# Values estimated by a neural network for known or invented materials (not calculations)

[ML-DFT (r2SCAN)] amorphous SiO₂/HfO₂ with a mixed-oxide dipole layer (50% Mo, 50% Mg) (remark: a learned potential made the glass; this method failed a lab check; the HfO2 is largely crystalline): threshold shift = -0.240 V
[ML-DFT (r2SCAN)] amorphous SiO2/HfO2 with an oxide layer of 75% Yb and 25% Ba (remark: a learned potential made the glass; this method failed a lab check; the HfO2 is largely crystalline): threshold shift = -0.629 V
[ML-DFT (r2SCAN)] amorphous SiO₂/HfO₂ with a mixed-oxide dipole layer (75% B, 25% Mg) (remark: a learned potential made the glass; this method failed a lab check; the HfO2 is largely crystalline): threshold shift = -0.269 V
[ML-DFT (r2SCAN)] amorphous SiO2/HfO2 with an oxide layer of 75% Dy and 25% Tl (remark: a learned potential made the glass; this method failed a lab check; the HfO2 is largely crystalline): threshold shift = -0.589 V
[ML-DFT (r2SCAN)] amorphous SiO₂/HfO₂ with a mixed-oxide dipole layer (75% Sr, 25% Eu) (remark: a learned potential made the glass; this method failed a lab check; the HfO2 is largely crystalline): threshold shift = -1.007 V
[ML-DFT (r2SCAN)] amorphous SiO₂/HfO₂ with a mixed-oxide dipole layer (50% Lu, 50% Pa) (remark: a learned potential made the glass; this method failed a lab check; the HfO2 is largely crystalline): threshold shift = -0.093 V
[ML-DFT (r2SCAN)] amorphous SiO₂/HfO₂ with a mixed-oxide dipole layer (75% Sc, 25% Ge) (remark: a learned potential made the glass; this method failed a lab check; the HfO2 is largely crystalline): threshold shift = -0.119 V
[ML-DFT (r2SCAN)] amorphous SiO₂/HfO₂ with a mixed-oxide dipole layer (75% Sr, 25% Ra) (remark: a learned potential made the glass; this method failed a lab check; the HfO2 is largely crystalline): threshold shift = -1.192 V